Machine-learning estimates, not calculations

{"formula": "C2/m Y2Si2O7(010) on F-43m Li2AgSb(110)", "xc": "estimated r2SCAN+rVV10", "interfacial work of separation [J/m2]": 1.32}
{"formula": "P42/mnm MoO2(001) on P42/nmc ZrO2(001)", "xc": "estimated r2SCAN+rVV10", "remark": "this method failed a lab check: work of separation", "interfacial work of separation [J/m2]": 2.34}
{"formula": "Tl(0001)/LaInO3(001) interface", "xc": "estimated r2SCAN+rVV10", "remark": "this method failed a lab check: a work of adhesion's change between two substrates", "interfacial work of separation [J/m2]": 0.7}
{"formula": "MgSc2S4(100) with a Cu2ZnGeS4(001) overlayer", "xc": "estimated r2SCAN+rVV10", "interfacial work of separation [J/m2]": 0.71}
{"formula": "Pm-3n V3Ge(100) on Ibam Ba2ZnAs2(010)", "xc": "estimated r2SCAN+rVV10", "remark": "this method failed a lab check: work of separation", "interfacial work of separation [J/m2]": 1.67}
{"formula": "As(0001) with a Hf5Te4(110) overlayer", "xc": "estimated r2SCAN+rVV10", "interfacial work of separation [J/m2]": 0.66}
{"formula": "Pnma ZrPtGe(001) on P63/mmc Zn(10-10)", "xc": "estimated r2SCAN+rVV10", "interfacial work of separation [J/m2]": 2.44}
{"formula": "ZrS2(0001) with a Zr2N2S(0001) overlayer", "xc": "estimated r2SCAN+rVV10", "interfacial work of separation [J/m2]": 0.73}
{"formula": "Ni(100) with a VRh3(110) overlayer", "xc": "estimated r2SCAN+rVV10", "interfacial work of separation [J/m2]": 4.46}
{"formula": "Pd7Se4(100) with a ZrGe(010) overlayer", "xc": "estimated r2SCAN+rVV10", "interfacial work of separation [J/m2]": 3.07}
{"formula": "RbDyS2(10-11) with an Ag3Sn(001) overlayer", "xc": "estimated r2SCAN+rVV10", "remark": "this method failed a lab check: work of separation", "interfacial work of separation [J/m2]": 0.64}
{"formula": "SiC(100) (F-43m) with a cubic CuI(100) overlayer", "xc": "estimated r2SCAN+rVV10", "interfacial work of separation [J/m2]": 1.63}